Machine-learning estimates, not calculations

Pt2Ge (10-10) deposited on TmIn3 (110) by surrogate r2SCAN+rVV10 -> ideal work of separation (W_sep) 3 J m-2
Cs (110) deposited on CaMoO4 (001) by surrogate r2SCAN+rVV10 (remark: this method failed a lab check: work of separation) -> ideal work of separation (W_sep) 0.6 J m-2
InTaO4 (010)/NiAl (110) interface by surrogate r2SCAN+rVV10 (remark: this method failed a lab check: a work of adhesion's change between two substrates) -> separation work 1.9 J m-2
ScNi2 (100) deposited on V2AlC (0001) by surrogate r2SCAN+rVV10 -> ideal work of separation (W_sep) 4.4 J m-2
C2/m Al2O3(100) on P21/c Ca3WO6(001) by surrogate r2SCAN+rVV10 -> ideal work of separation (W_sep) 1.5 J m-2
TiSe (10-10) deposited on Nb3Al2C (100) by surrogate r2SCAN+rVV10 -> ideal work of separation (W_sep) 2.5 J m-2
Pa-3 MgTe2(100) on P-421m AgYTe2(001) by surrogate r2SCAN+rVV10 -> ideal work of separation (W_sep) 0.7 J m-2
Pbam Ti9Se2(010) on P63/mmc BN(0001) by surrogate r2SCAN+rVV10 (remark: this method failed a lab check: work of separation) -> ideal work of separation (W_sep) 0.3 J m-2